Approximate values from a learned model for known or invented materials:

VZn (Pm-3m), (110) surface by ML-r²SCAN => Ead of O using r²SCAN -2.29 eV
RbNpMoO₆ (P4₂/mnm), (111)-oriented surface by ML-r²SCAN => Ead of S using r²SCAN 0.35 eV
FeS3 (Fm-3m), (110) surface by ML-RPBE => DFT-RPBE adsorption energy E_ads of H -0.05 eV
NbVO₅ (Cmcm), (110)-oriented surface by an ML model of the study of adsorption in HSE06+D4 (starting from r2SCAN's structures) => ΔE_S* (HSE06+D4) 1.22 eV
Hf₆ZnAl (Fm3̄m), (111)-oriented surface by an ML model of the study of adsorption in HSE06 (starting from r2SCAN's structures) => E_ads(O) from HSE06 -3.41 eV
Ir₂B (Fdd2), (100)-oriented surface by ML-r²SCAN => Ead of H using r²SCAN -0.65 eV
SrRhCd (Pnma), (101) surface by an ML model of the study of adsorption in HSE06 (starting from r2SCAN's structures) => CO adsorption energy (HSE06) -2.34 eV
YGeO₃ (P2₁/c), (102̄)-oriented surface by ML-RPBE => DFT-RPBE adsorption energy E_ads of S 0.28 eV
RhZn₂Cr (P4/mmm), (102)-oriented surface by ML-RPBE => DFT-RPBE adsorption energy E_ads of Cl -1.18 eV
ZrWC₂ (R3̄m), (101̄4)-oriented surface by an ML model of the study of adsorption in HSE06+D4 (starting from r2SCAN's structures) => ΔE_H* (HSE06+D4) -0.21 eV
Ag2SiAs2 (I-42d), (001) surface by ML-RPBE => DFT-RPBE adsorption energy E_ads of S -0.28 eV
Nb₃Mo₂Ge₃ (P6₃/mcm), (0001)-oriented surface by ML-r²SCAN => Ead of S using r²SCAN -2.83 eV
LaPd₂Au₂Zn (Cmmm), (100)-oriented surface by ML-r²SCAN => Ead of O using r²SCAN -1.26 eV
NbPtZnIr₅ (I4/mmm), (001)-oriented surface by ML-r²SCAN => Ead of H using r²SCAN -0.47 eV
KGa₆Sn₆ (P6mm), (101̄3)-oriented surface by ML-BEEF-vdW, on RPBE's structures => BEEF-vdW oxygen adsorption energy E_ads -0.48 eV
TiHfPt₂ (P4/mmm), (113)-oriented surface by ML-RPBE => DFT-RPBE adsorption energy E_ads of O -2.33 eV